Neural-network predictions for known or invented materials.

When Ni on Ga's site in GaAl3As4 in P-43m (in the growth that favours it most) is calculated with ML-r²SCAN with HSE06 band edges (remark: further charges may be stable), the formation energy with Fermi level in mid gap is 1.48 eV.
When Si0.46875Ge0.53125/GaAs0.8125Sb0.1875 on ZnSe(001) is calculated with ML-HSE06 with spin–orbit coupling (remark: this method failed a lab check), the hole barrier from the first layer into the second is -0.05 eV.
We ran ML-r²SCAN+rVV10 on TiP in Pm$\bar{3}$m and found that its bulk modulus is 151 GPa.
When the (201) surface of CaAuO2 in Cmce is calculated with ML-r2SCAN, the ionization potential is 4.59 eV.
We ran ML-r2SCAN on the (11-21) surface of Zr4AlC2P in P-6m2 and found that its surface energy is 1.91 J/m2.
We ran ML-r²SCAN+rVV10 with HSE06 band edges on monolayer GaTe on Pt3Sn(111) (remark: this method failed a lab check) and found that its electron barrier is 0.75 eV.
We ran ML-r2SCAN on glassy In$_{18}$P$_9$Te$_{73}$ (remark: a learned potential made the glass) and found that its static dielectric constant is 30.3.
We ran ML-r²SCAN+U on NbFe$_3$Sr$_3$Ge$_2$O$_{14}$ in P6$_3$/mmc (temp. 300 K) and found that its isotopically pure lattice thermal conductivity is 1.58 W/(m K).